formula & symmetry & case & theory & remark & result \\
\hline
AlRuIrGa & F-43m & - & ML-r2SCAN meta-GGA & - & formation energy per atom -0.72 eV per atom \\
tetragonal Hf$_{4}$N$_{5}$Ta & I4/mmm & (103) face & ML-r2SCAN meta-GGA & - & work function 2.94 eV \\
orthorhombic HfO$_{8}$Sn$_{3}$ & Immm & - & ML-r2SCAN meta-GGA & - & average linear thermal expansion coefficient at 300 K 3.3 ppm/°C \\
S$_{40}$Ge$_{36}$Sb$_{24}$ glass & - & - & ML-r²SCAN+D3 & a learned potential made the glass & predicted band gap E$_{g}$ excluding band-tail states 1.30 eV \\
NiBr2 & C2/c & - & ML-r²SCAN+rVV10 & - & average electron effective mass 3.6 m_0 \\
orthorhombic Ba$_{2}$Cu$_{2}$O$_{5}$ & Pbam & - & ML-HSE06 hybrid DFT & - & predicted band gap 0.00 eV \\
In$_{0.4375}$Ga$_{0.5625}$P–GaP heterointerface on In$_{0.125}$Ga$_{0.875}$P(001) & - & - & ML-HSE06 + spin-orbit coupling & this method failed a lab check & hole barrier from In$_{0.4375}$Ga$_{0.5625}$P into GaP 0.09 eV \\
orthorhombic MnW$_{5}$ & Cmmm & (021) face & ML-r²SCAN+rVV10 & - & work function 4.22 eV \\